Crystal; Symmetry; Case; Method; Remark; Result
orthorhombic KO₁₀P₃Th; P2₁2₁2₁; -; ML-r2SCAN; -; effective hole mass 12.6 m_e
amorphous Y50Si26Sr24 oxide; -; -; ML-HSE06; a learned potential made the glass; estimated electronic band gap taking tail states into account 5.11 eV
tetragonal GdO₄Y; I4₁22; -; ML-HSE06; -; electronic contribution to the dielectric constant 3.75
monoclinic Ag₃Bi₂Sr; C2/m; -; ML-PBEsol with spin–orbit coupling; -; bulk resistivity at room temperature 65 micro-ohm cm
a-Se₀.₇₇Ge₀.₁₃Ta₀.₁; -; -; ML-r²SCAN+rVV10; a learned potential made the glass; Young's modulus E 16.3 GPa
La2Sb on ZnO(0001); -; -; ML-r²SCAN with HSE06 band edges; this method failed a lab check; electron barrier height -0.50 eV
orthorhombic Ba₃OSi; Pnma; -; ML-r²SCAN+rVV10; without LO-TO splitting; maximum zone-center phonon frequency (no LO-TO splitting) 318 cm⁻¹
tetragonal Ac₂O₅Re; I4/m; at T = 300 K; ML-r2SCAN; -; isotopically pure lattice thermal conductivity 5.2 W m-1 K-1